# Neural-network predictions for materials that may not exist (not simulated directly)

Li2ThN2 (space group P-3m1, trigonal); ML-r²SCAN; low-frequency dielectric constant: 26.0
amorphous Si0.69Al0.13Mg0.1B0.08OxNy (N/(N+O) = 0.14); ML-r²SCAN (remark: a learned potential made the glass); static dielectric constant: 5.31
SrMgSn2O6 (space group Pmn21), at 300 K; ML-r²SCAN; isotopically pure lattice thermal conductivity: 5.4 W m-1 K-1
Sc3Al9GaPd6Au5 (space group C2/m); ML-r²SCAN; predicted band-gap energy: 0.00 eV
Si2Se3 (space group P6_122, hexagonal); ML-HSE06; predicted band-gap energy: 3.02 eV
LaCuO2 (space group P6_3/mmc, hexagonal), (10-10)-oriented surface, from the bulk band edges; ML-r²SCAN; ionisation energy: 4.76 eV
Hf2GaPd (space group P1), (2-10) surface; ML-PBEsol; E_vac − EF: 4.21 eV
Li3AcP2 (space group P-3m1), Ce on Li's site, in the growth that favours it most; ML-r2SCAN with HSE06 band edges (remark: further charges may be stable); formation energy ΔEf with the Fermi level at the center of the bandgap: 0.33 eV
ZrB2 contact to 3C-SiC (100); ML-r²SCAN; γ_int: 2.82 J/m^2
IrPd3B2 (space group C2/m); ML-r²SCAN; Drude plasma energy ħΩ_p: 4.48 eV
Im-3m Mo(110) on Fm-3m ScAs(100); ML-r2SCAN+rVV10 (remark: this method failed a lab check); interfacial work of separation: 2.90 J/m^2
Fm-3m SnTe(100) on I-42d AgInO2(110); ML-r2SCAN+rVV10 with HSE06 band edges; VBO (film relative to the substrate): 1.57 eV